These calculated values have been blurred a little, so none is exact

hafnium oxide (space group Pca2_1, no. 29), Sc–Sr complex (ScHf–SrHf)
functional: approximate HSE06
binding energy (positive if they attract) (between neutral defects): 0.58 eV

wurtzite gallium nitride, B–vacancy complex (BGa–VGa)
functional: approximate HSE06
remark: B_Ga–v_Ga can rearrange into a lower defect
binding energy (positive if they attract) (between neutral defects): -0.3 eV

monoclinic zirconia (space group P2_1/c, no. 14), N–Nb complex (NO–NbZr)
functional: approximate HSE06
binding energy (positive if they attract) (N_O(-1) + Nb_Zr(-1) → N_O–Nb_Zr(-2)): -0.17 eV

zinc-blende GaP (space group F-43m), O on P's site next to a vacancy of Ga
functional: approximate HSE06
remark: v_Ga can rearrange into a lower defect
binding energy (positive if they attract) (O_P(+1) + v_Ga(-1) → O_P–v_Ga(0)): 1.43 eV

4H-silicon carbide, C–O complex (C_Si–O_i)
functional: approximate HSE06
remark: C_Si–O_i can rearrange into a lower defect
binding energy (positive if they attract) (C_Si(0) + O_i(0) → C_Si–O_i(0)): 1.15 eV

HfZrO4 (space group Pc), La on Hf's site next to W on Hf's site, an ordered alloy
functional: approximate HSE06
binding energy (positive if they attract) (between neutral defects): 2.47 eV

alpha-alumina, F–vacancy complex (FO–VO)
functional: approximate HSE06
remark: F_O–v_O(-2) has rearranged away from the named sites
binding energy (positive if they attract) (F_O(-1) + v_O(-1) → F_O–v_O(-2)): 1.46 eV

ZB gallium arsenide, Mg–vacancy complex (MgGa–VGa)
functional: approximate HSE06
remark: Mg_Ga–v_Ga(0) can rearrange into a lower defect; the host may rearrange around Mg_Ga–v_Ga(0); Mg_Ga–v_Ga can rearrange into a lower defect; v_Ga can rearrange into a lower defect
binding energy (positive if they attract) (Mg_Ga(-1) + v_Ga(0) + h⁺ → Mg_Ga–v_Ga(0)): 1.07 eV

wurtzite aluminum nitride, Ga–O complex (GaAl–ON)
functional: approximate HSE06
binding energy (positive if they attract) (Fermi level at mid-gap): -0.19 eV

α-quartz silica, C–Sn complex (CO–SnSi)
functional: approximate HSE06
binding energy (positive if they attract) (between neutral defects): 0.6 eV

alpha-quartz germanium dioxide, Al–Hf complex (AlGe–HfGe)
functional: approximate HSE06
binding energy (positive if they attract) (between neutral defects): -0.2 eV

h-BN (space group P63/mmc), Mg on B's site next to N on B's site
functional: approximate HSE06
binding energy (positive if they attract) (Mg_B(0) + N_B(+1) → Mg_B–N_B(+1)): 2.01 eV

diamond cubic Si (space group Fd-3m), As on Si's site next to interstitial F
functional: approximate HSE06
binding energy (positive if they attract) (between neutral defects): 1.58 eV

A-lanthanum oxide, Sr–Y complex (SrLa–YLa)
functional: approximate HSE06
binding energy (positive if they attract) (between neutral defects): 0.16 eV

B4 zinc oxide, Ag–S complex (AgZn–SO)
functional: approximate HSE06
remark: Ag_Zn–S_O(+5) can rearrange into a lower defect; Ag_Zn–S_O(+5) has rearranged away from the named sites; the host may rearrange around Ag_Zn–S_O(+5); Ag_Zn–S_O(+5) may not be converged; the host may rearrange around S_O(+2)
binding energy (positive if they attract) (Ag_Zn(+1) + S_O(+2) + 2 h⁺ → Ag_Zn–S_O(+5)): 3.88 eV

bromellite (beryllium oxide), Li–Li complex (LiBe–LiBe)
functional: approximate HSE06
binding energy (positive if they attract) (Li_Be(0) + Li_Be(0) → Li_Be–Li_Be(0)): 0.44 eV

rutile tin dioxide (space group P4_2/mnm, no. 136), Sb–Sb complex (SbSn–SbSn)
functional: approximate HSE06
binding energy (positive if they attract) (Sb_Sn(+1) + Sb_Sn(+1) → Sb_Sn–Sb_Sn(+2)): -0.44 eV